Y2SiO5(001) covered by Sb(0001)
functional: ML-r²SCAN+rVV10 with HSE06 band edges
n-type Schottky barrier height: 3.79 eV

amorphous Ge12S67Se21
functional: ML-r2SCAN
remark: a learned potential made the glass
static dielectric constant: 5.45